Q: What does ML-r2SCAN meta-GGA give for U5Ba4 [I4/mmm, tetragonal]?
A: The bulk modulus K is 23.4 GPa.

Q: What does ML-r2SCAN+rVV10 give for Li2Ca14Ge3Te9 [R3, rhombohedral]?
A: The bulk modulus K is 39.2 GPa.